* amorphous La91Cu9 oxide: ML-r2SCAN+rVV10 (remark: a learned potential made the glass) mass density 6.20 g/cm3
* Co₇₀Hf₂₃Nb₇ glass: ML-r²SCAN (remark: a learned potential made the glass) mass density 10.92 g/cm3
* Ge₉Sb₄₇Te₃₁Se₁₃ glass: ML-r2SCAN+rVV10 (remark: a learned potential made the glass) mass density 5.77 g/cm3
* (SiO₂)₀.₇₄₅(MgO)₀.₁₂₈(B₂O₃)₀.₀₆₄(ZrO₂)₀.₀₆₄ glass: ML-r2SCAN+rVV10 (remark: a learned potential made the glass) mass density 2.45 g/cm3
* Si₀.₈₆Hf₀.₁₄O₁.₇₁₄N₀.₁₉ glass: ML-r2SCAN+rVV10 (remark: a learned potential made the glass) mass density 3.17 g/cm3
* Al₃₆Ga₁₆Te₄₈ glass: ML-r2SCAN+rVV10 (remark: a learned potential made the glass) mass density 4.67 g/cm3
* (ZnO)₀.₈₂₉(SnO₂)₀.₁₃₅(Al₂O₃)₀.₀₃₆ glass: ML-r2SCAN+rVV10 (remark: a learned potential made the glass) mass density 5.61 g/cm3
* (SiO₂)₀.₉₂(BaO)₀.₀₈ glass: ML-r2SCAN+rVV10 (remark: a learned potential made the glass) mass density 2.55 g/cm3
* (Al₂O₃)₀.₇(Y₂O₃)₀.₃ glass: ML-r2SCAN+rVV10 (remark: a learned potential made the glass) mass density 3.84 g/cm3
* (SiO₂)₀.₆₇₇(TiO₂)₀.₁₇₂(P₂O₅)₀.₀₇₅(CaO)₀.₀₇₅ glass: ML-r2SCAN+rVV10 (remark: a learned potential made the glass) mass density 2.48 g/cm3
* (Ta₂O₅)₀.₄₄₆(Sc₂O₃)₀.₂₀₇(SnO₂)₀.₃₄₇ glass: ML-r2SCAN+rVV10 (remark: a learned potential made the glass) mass density 6.86 g/cm3
* Zr₆₀Y₁₀N₃₀ glass (at.%): ML-r²SCAN (remark: a learned potential made the glass) mass density 6.18 g/cm3
* amorphous Ge40Te39S21: ML-r2SCAN+rVV10 (remark: a learned potential made the glass) mass density 4.73 g/cm3
* Hf₀.₄₅Y₀.₃₂Al₀.₂₃O₁.₀₁₁N₀.₄₇₆ glass: ML-r2SCAN+rVV10 (remark: a learned potential made the glass) mass density 7.01 g/cm3
* (P₂O₅)₀.₂₅₈(SiO₂)₀.₄₂₈(CaO)₀.₃₁₄ glass: ML-r2SCAN+rVV10 (remark: a learned potential made the glass) mass density 2.62 g/cm3
* Lu₃₄P₂₆S₄₀ glass: ML-r2SCAN+rVV10 (remark: a learned potential made the glass) mass density 6.73 g/cm3